Provenance: each value below was estimated by a machine-learned model emulating the named method, and none was calculated or measured. Some random noise has been added.

The ML-HSE06 complex binding energy (sum of the two neutral formation energies minus that of the neutral pair) for the nearest-neighbour configuration of the V_O defect and Sr on the Ti sublattice in rutile TiO2 is about 4.69 eV.
The value we adopt for the ML-HSE06 neutral binding energy (referenced to the two isolated neutral defects, positive if pairing is favoured) of a defect pair in La2O3 (P-3m1) with a single Sb atom replacing O next to substitutional Y on the La site is about 0.49 eV.
With the ML-HSE06 functional, the pair binding strength (energy by which the neutral pair lies below its separate neutral constituents) for Sc at a site normally held by Al and Nb at an interstitial site on neighbouring sites in Al2O3 (R-3c) works out to 1.18 eV.
The ML-HSE06 value of the defect-pair binding energy (all species neutral, positive for attraction) for the Na_Hf substitutional defect directly beside a single Sc atom replacing Hf in hafnon, HfSiO4 is -0.30 eV.
The ML-HSE06 number for the defect-defect binding energy of Hf0.5Zr0.5O2 in hafnia's polar orthorhombic form, with Hf and Zr in alternate (001) planes containing a vacancy on the O sublattice and the P_Hf substitutional defect as nearest neighbours (remark: all defects neutral) is about 0.95 eV.
The table lists the ML-HSE06 neutral-pair binding energy for Br on the O sublattice paired with one F atom in place of a host O atom at nearest-neighbour distance in cuprite Cu2O as 1.1 eV.
System: Br substituting for O and an interstitial Hf atom on neighbouring sites in Cu2O (remark: all defects neutral); functional: ML-HSE06; defect-pair binding energy: about 0.43 eV.
The pair binding energy (energy of the isolated neutral defects minus that of the neutral pair) obtained with ML-HSE06 for the Be-on-Hf substitution paired with a single N interstitial at nearest-neighbour distance in Hf0.5Zr0.5O2 in hafnia's polar orthorhombic form, with Hf and Zr in alternate (001) planes is 3.3 eV.
For one Mn atom in place of a host Hf atom in the first coordination shell of the C_i defect in HfZrO4, the ML-HSE06 complex binding energy (sum of the two neutral formation energies minus that of the neutral pair) is 4.1 eV.
The value we adopt for the ML-HSE06 pairwise binding energy of the vanadium interstitial and an extra Ru atom between lattice sites on neighbouring sites in hexagonal La2O3 (remark: all defects neutral) is 1.43 eV.
ML-HSE06 puts the defect-defect binding energy for the nearest-neighbour configuration of Sb substituting for Te and a single La atom replacing Cd in zinc-blende CdTe (remark: all defects neutral) at 1.26 eV.
